formula, method, remark, average atomic coordination
a-CoTaB (atomic ratio Co:Ta:B = 84:9:7), ML-r²SCAN, a learned potential made the glass, 12.4
non-crystalline TeS (atomic ratio Te:S = 49:51), ML-r2SCAN+rVV10, a learned potential made the glass, 2.2
non-crystalline AlSbSe (atomic ratio Al:Sb:Se = 50:21:29), ML-r2SCAN+rVV10, a learned potential made the glass, 4.0
non-crystalline TiSiAsTe (atomic ratio Ti:Si:As:Te = 7:18:38:37), ML-r2SCAN+rVV10, a learned potential made the glass, 3.1
non-crystalline SnSiSe (atomic ratio Sn:Si:Se = 11:18:71), ML-r2SCAN+rVV10, a learned potential made the glass, 2.6
non-crystalline GeAsSbSe (atomic ratio Ge:As:Sb:Se = 7:4:28:61), ML-r2SCAN+rVV10, a learned potential made the glass, 2.5
non-crystalline GaGeTeS (atomic ratio Ga:Ge:Te:S = 21:32:37:10), ML-r2SCAN+rVV10, a learned potential made the glass, 3.3
"non-crystalline SiN:H (69 at.% Si, 11 at.% N and 20 at.% H, 2.246 g/cc)", ML-r2SCAN+rVV10, a learned potential made the glass; the potential biases the coordination, 3.8
amorphous Sb15Se28Te57, ML-r2SCAN+rVV10, a learned potential made the glass, 2.4
non-crystalline GeSbTeSe (atomic ratio Ge:Sb:Te:Se = 22:7:4:67), ML-r2SCAN+rVV10, a learned potential made the glass, 2.5
a-AlCoB (atomic ratio Al:Co:B = 56:9:35), ML-r²SCAN, a learned potential made the glass, 10.3
non-crystalline MoNbSi (atomic ratio Mo:Nb:Si = 39:12:49), ML-r²SCAN, a learned potential made the glass, 11.4
non-crystalline AgBTeSe (atomic ratio Ag:B:Te:Se = 11:8:20:61), ML-r2SCAN+rVV10, a learned potential made the glass, 2.9
non-crystalline ZrPdN (atomic ratio Zr:Pd:N = 55:8:37), ML-r²SCAN, a learned potential made the glass, 10.0
non-crystalline SnAsTeSe (atomic ratio Sn:As:Te:Se = 9:19:15:57), ML-r2SCAN+rVV10, a learned potential made the glass, 2.5
a-FeNiB (atomic ratio Fe:Ni:B = 71:6:23), ML-r²SCAN, a learned potential made the glass, 12.2
amorphous Ni68K13N10B9, ML-r²SCAN, a learned potential made the glass, 10.3
a-TaHfSi (atomic ratio Ta:Hf:Si = 60:19:21), ML-r²SCAN, a learned potential made the glass, 12.3
amorphous Sb51As17Se32, ML-r2SCAN+rVV10, a learned potential made the glass, 2.8
"non-crystalline BC:H (12 at.% B, 58 at.% C and 30 at.% H, 2.194 g/cc)", ML-r2SCAN+rVV10, a learned potential made the glass; the potential biases the coordination, 3.5
non-crystalline AgTe (atomic ratio Ag:Te = 33:67), ML-r2SCAN+rVV10, a learned potential made the glass, 4.3
non-crystalline AsSbS (atomic ratio As:Sb:S = 27:23:50), ML-r2SCAN+rVV10, a learned potential made the glass, 2.5
non-crystalline CuGeSbSe (atomic ratio Cu:Ge:Sb:Se = 82:7:4:7), ML-r2SCAN+rVV10, a learned potential made the glass, 10.4
non-crystalline CoSiB (atomic ratio Co:Si:B = 55:16:29), ML-r²SCAN, a learned potential made the glass, 11.4
amorphous Sb44Ge15Sr21Se20, ML-r2SCAN+rVV10, a learned potential made the glass, 4.1
amorphous Co75Fe10Al5Zr10, ML-r²SCAN, a learned potential made the glass, 12.6
non-crystalline SnAsB (atomic ratio Sn:As:B = 46:34:20), ML-r2SCAN+rVV10, a learned potential made the glass, 4.4
non-crystalline GeSbSe (atomic ratio Ge:Sb:Se = 4:61:35), ML-r2SCAN+rVV10, a learned potential made the glass, 2.8
non-crystalline GeSbSeS (atomic ratio Ge:Sb:Se:S = 17:18:11:54), ML-r2SCAN+rVV10, a learned potential made the glass, 2.5
"non-crystalline YNO (atomic ratio Y:N:O = 33:11:56, 2.909 g/cc)", ML-r2SCAN+rVV10, a learned potential made the glass; the potential biases the coordination, 5.5
amorphous Co88Si12, ML-r²SCAN, a learned potential made the glass, 12.5
amorphous Sb24Ti17Se59, ML-r2SCAN+rVV10, a learned potential made the glass, 3.3